Estimates, from a fitted model

For each compound: ML-estimated thermal conductivity [W/(m K)]; ML-estimated energy of formation [eV atom⁻¹]; ML-estimated Debye characteristic temperature [K]
Cd2Ge = 12.1 0.01 231
Ba5P3F = 0.78 -1.65 209
Ba4SmB3O10 = 1.45 -3.20 330
Ni2Ge = 22.0 -0.31 339
La3NiSb5 = 8.5 -1.04 237
YPdTa = 15.2 -0.45 221
cubic P3Pd (Im-3, #204) = 9.5 -0.34 403
Na9Ti2BiTe10 = 0.59 -0.88 153